Estimated by a model fitted to DFT

formula & functional & remark & work of separation [J/m2] \\
\hline
rhombohedral RbNdSe$_2$ (0001) on a tetragonal CuPN$_2$ (100) substrate & ML-estimated r2SCAN+rVV10 & - & 0.83 \\
cubic SrPd$_2$ (100) on a cubic YPo (100) substrate & ML-estimated r2SCAN+rVV10 & - & 1.57 \\
cubic Na (110) on a hexagonal K$_3$Sb (0001) substrate & ML-estimated r2SCAN+rVV10 & this method failed a lab check: work of separation & 0.26 \\
tetragonal LaSF (001) on a hexagonal InGaO$_3$ (0001) substrate & ML-estimated r2SCAN+rVV10 & - & 0.88 \\
tetragonal IrO$_2$ (100) on a cubic Cs (111) substrate & ML-estimated r2SCAN+rVV10 & - & 1.78 \\
orthorhombic BaPd (010) on a hexagonal PtSn (10$\bar{1}$1) substrate & ML-estimated r2SCAN+rVV10 & - & 1.76 \\
P21/c MoO2(100) on Pnnm RuP2(001) & ML-estimated r2SCAN+rVV10 & this method failed a lab check: work of separation & 2.17 \\
cubic ScAl$_3$ (111) on a cubic Co$_2$FeAl (110) substrate & ML-estimated r2SCAN+rVV10 & - & 3.45 \\
hexagonal MgMoN$_2$ (10$\bar{1}$2) on a cubic AgBr (100) substrate & ML-estimated r2SCAN+rVV10 & - & 0.75 \\
monoclinic CuAl (001) on a cubic LiI (100) substrate & ML-estimated r2SCAN+rVV10 & this method failed a lab check: work of separation & 0.63 \\
Co (0001)/andalusite-structured Al$_2$SiO$_5$ (001) interface & ML-estimated r2SCAN+rVV10 & this method failed a lab check: a work of adhesion's change between two substrates & 1 \\
Im-3m V(110) on P21/m Ta2Se3(10-1) & ML-estimated r2SCAN+rVV10 & - & 2.39 \\